# Learned estimates of DFT results for materials that may not exist

BiY₃O₆ [R3̄], O self-interstitial
functional: ML-HSE06
remark: further charges may be stable
(0/−) defect level above the top of the valence band: 0.7 eV

Zr₃GeO₈ [I4̄2m], substitutional Gd impurity at the Zr site
functional: ML-r²SCAN with HSE06 band edges
remark: further charges may be stable; 4f levels left out
(0/−) defect level above the top of the valence band: 0.7 eV